Machine-learning estimates, not calculations

Calculations on the Fe_Al-Cl_i pair in α-Al2O3 with surrogate HSE06 yield a binding energy (positive if they attract) (between neutral defects) of 0.94 eV.
Calculations on the Br_O-V_O pair, q = +1 in MgO (Fm-3m) (rock-salt) with ML-estimated r2SCAN yield a migration energy of 4.47 eV.
Calculations on Fe at an interstitial site as a nearest neighbour of the Fe interstitial in diamond cubic Si with estimated HSE06 (remark: shallow levels aren't counted) yield a (+1/0) level measured from the valence band maximum of 0.73 eV.
With ML-estimated r2SCAN, we obtain for Au migration by the interstitial mechanism in BAs (F-43m) (zinc-blende, charge +1) a rate-limiting migration barrier of 1.16 eV.
Calculations on C substituting for Hf with the F_O substitutional defect as its nearest neighbour in monoclinic HfO2 (P21/c) with surrogate HSE06 (remark: shallow levels aren't counted) yield a ε(-1/-3) above the valence band maximum of 4.72 eV.
With ML-estimated r2SCAN, we obtain for Au atom at an interstitial site, q = +1 in BeO (wurtzite) a kinetic barrier to long-range diffusion of 0.85 eV.
With surrogate HSE06, we obtain for the nearest-neighbour configuration of the Nb_Ti substitutional defect and a single Cu atom replacing Ti in anatase TiO2 (remark: shallow levels aren't counted) a E_C − ε(+1/0) of 2.73 eV.
Calculations on In occupying one Al site next to a single Sr atom replacing Al in wurtzite AlN with ML-predicted HSE06 yield a binding energy (positive if they attract) (between neutral defects) of -0.03 eV.
Calculations on substitutional As on the Si site next to one Ga atom in place of a host C atom in 3C-SiC with estimated HSE06 yield a reaction energy gain for As_Si(+1) + Ga_C(-1) → As_Si–Ga_C(0) of 1.06 eV.
Calculations on a carbon atom at an interstitial site beside chlorine at a nitrogen site in cubic BN with surrogate HSE06 (remark: shallow levels aren't counted) yield a transition level above valence band (+1/0) of 2.96 eV.
Calculations on a nearest-neighbor pair of W on the Sr site and S at an O site in antiferrodistortive SrTiO3 with surrogate HSE06 (remark: shallow levels aren't counted) yield a +2/+1 thermodynamic level (from VBM) of 2.9 eV.
With ML-predicted HSE06, we obtain for the first-neighbour pair formed by an empty S lattice site and the Na_i defect in molybdenite (MoS2) (P63/mmc) a binding energy when E_F lies at the valence band's top of 0.32 eV.
Calculations on substitutional Ni on the Zn sublattice next to a vacancy on the O site in wurtzite ZnO with ML-HSE06 (remark: shallow levels aren't counted) yield a thermodynamic +2/0 level above the valence band of 1.73 eV.
With surrogate HSE06, we obtain for a complex of Zn at a site normally held by Ge and Zn occupying one Ge site at nearest-neighbour separation in germanium (remark: shallow levels aren't counted) a E(-2/-3) − E_VBM of 0.49 eV.
Calculations on the -1 state of the interstitial Cu atom in diamond with estimated r2SCAN yield a migration barrier of 2.4 eV.
Calculations on interstitial Fe beside a C_i interstitial in monoclinic ZrO2 with ML-predicted HSE06 yield a binding energy (positive if they attract) (Fermi level at the conduction band's bottom) of 0.55 eV.
Calculations on the Fe_Zr-In_Zr complex in HfZrO4 (Pc) (an ordered alloy) with ML-HSE06 yield a binding energy (positive if they attract) (Fe_Zr(+1) + In_Zr(0) → Fe_Zr–In_Zr(+1)) of 0.32 eV.
With surrogate HSE06, we obtain for the C_O substitutional defect adjacent to a vacancy on the O sublattice in A-type La2O3 a complex binding energy for total charge +6 of -0.48 eV.
Calculations on a complex of zinc in place of one gallium atom and a carbon atom at an interstitial site in wurtzite GaN with ML-HSE06 yield a fixed-charge binding energy (q = -1) of 0.51 eV.
Calculations on the Al_Ga-N_O complex in β-Ga2O3 (C2/m) with ML-predicted HSE06 (remark: shallow levels aren't counted) yield a ε(+2/+1) − E_V of 1.05 eV.
Calculations on a Lu_Si substitution beside an Al atom occupying a Si site in alpha-quartz SiO2 (P3221) with ML-estimated HSE06 yield a E_B (neutral) of 1 eV.
Calculations on a single S atom replacing O next to one H atom in an interstitial position in InGaZnO4 (P2/m) (an ordered alloy) with ML-predicted HSE06 (remark: shallow levels aren't counted) yield a position of the +3/+1 level above the VBM of 0.78 eV.
With ML-predicted HSE06, we obtain for a complex of calcium substituting for gallium and tungsten substituting for gallium in zinc-blende GaAs a neutral complex dissociation energy of 1.4 eV.
With ML-predicted r2SCAN, we obtain for P atom at an interstitial site carrying total charge -1 in bulk 2H-WS2 an activation energy for migration of 1.06 eV.